Approximate values from a learned model.

Formula  Functional  Electron barrier [eV]
LaPO₄(001) with a K(110) overlayer  ML-r2SCAN+rVV10 with HSE06 band edges  1.69
Ni(001) on Ta3N5(110) (pseudobrookite structure)  ML-r2SCAN+rVV10 with HSE06 band edges  0.52
K-terminated KMgF₃(001) with a Nb(110) overlayer  ML-r2SCAN+rVV10 with HSE06 band edges  3.12
BaSO₄(001) with a W(110) overlayer  ML-r2SCAN+rVV10 with HSE06 band edges  3.62
Sb₂O₃(100) with a Cu₃Au(111) overlayer  ML-r2SCAN+rVV10 with HSE06 band edges  1.21
polar orthorhombic hafnia-type ZrO₂(100) with a Fe(110) overlayer  ML-r2SCAN+rVV10 with HSE06 band edges  1.44
Mg(0001) on CaMoO4(112) (scheelite structure)  ML-r2SCAN+rVV10 with HSE06 band edges  0.39
Mo(110) on WO3(001) (monoclinic tungsten trioxide structure)  ML-r2SCAN+rVV10 with HSE06 band edges  0.07
LiF(110) with a Mo(110) overlayer  ML-r2SCAN+rVV10 with HSE06 band edges  5.43
corundum-type In₂O₃(112̄0) with a Pb(111) overlayer  ML-r2SCAN+rVV10 with HSE06 band edges  -0.61
MgF₂(100) with a TiAl(101) overlayer  ML-r2SCAN+rVV10 with HSE06 band edges  2.40
Pd(001) on SnO2(101) (rutile structure)  ML-r2SCAN+rVV10 with HSE06 band edges  0.31
Co(0001) on Ta2O5(110) (B-type pentoxide structure)  ML-r2SCAN+rVV10 with HSE06 band edges  1.75
LiF(001) with a Cu₃Au(111) overlayer  ML-r2SCAN+rVV10 with HSE06 band edges  6.42
CaF₂(110) with a Pt₃Sn(111) overlayer  ML-r2SCAN+rVV10 with HSE06 band edges  4.92
CaO(110) with a Cr(110) overlayer  ML-r2SCAN+rVV10 with HSE06 band edges  1.52
Al-terminated LiAlO₂(101) with a V(110) overlayer  ML-r2SCAN+rVV10 with HSE06 band edges  2.55
CuAu(101) on Ta2O5(100) (B-type pentoxide structure)  ML-r2SCAN+rVV10 with HSE06 band edges  0.65
4H-type SiC(112̄0) with an Ag(001) overlayer  ML-r2SCAN+rVV10 with HSE06 band edges  1.52
BaO-terminated BaTiO₃(001) with a Zn(0001) overlayer  ML-r2SCAN+rVV10 with HSE06 band edges  1.05
CuAu(101) on Sn-ended SrSnO3(010) (orthorhombic perovskite structure)  ML-r2SCAN+rVV10 with HSE06 band edges  1.20
Ta₃N₅(011) with a Tl(0001) overlayer  ML-r2SCAN+rVV10 with HSE06 band edges  0.00
BeAl₂O₄(100) with a Pt(001) overlayer  ML-r2SCAN+rVV10 with HSE06 band edges  5.72
4H-type SiC(101̄0) with a Rh(001) overlayer  ML-r2SCAN+rVV10 with HSE06 band edges  1.91